ML-r2SCAN gives Zr2Mg (I4/mcm) a solar-weighted absorptance of an optically thick sample of 37.5 %. ML-r2SCAN gives Zr₉Sc₃Te₄Pb₂ (P2₁, #4) a solar-weighted absorptance of an optically thick sample of 46.8 %.